Estimates, from a fitted model

For each compound: ML-estimated direct energy gap [eV]; ML-estimated highest phonon frequency [cm⁻¹]; ML-estimated Debye temperature [K]; ML-estimated bulk modulus [gigapascals]
La1.42Bi0.58S3: 1.8 318 261 63
S0.98Te0.02O3: 6.5 1506 251 11.9
Li2V4O11 [R-3c]: 2.7 1030 428 52
Ge0.09Sn0.91S [Pnma]: 1.3 301 224 34.5
Rb4Sc3Se9: 1.9 300 185 28.8
LaAgI4: 3.0 144 119 19.4
Al1.02In1.96Ga1.02P2.72As1.28: 2.1 410 338 74
Ta0.5Hf0.42N0.5O1.58: 2.8 891 433 215
KHg2Br5: 3.1 241 108 14.0
NiAl2Se4: 1.4 431 230 39.3
Cu0.5Ag0.5In5S8: 1.7 361 250 65
Cs2AgBiBr5.04I0.96: 2.5 173 132 22.1
Ge0.31Sn0.69S: 1.4 311 233 37.4
K3NbTc2O11: 3.4 971 265 27.1
WH0.12F5.88: 6.7 1148 178 10.3
BaTmCuSe3: 2.2 196 222 51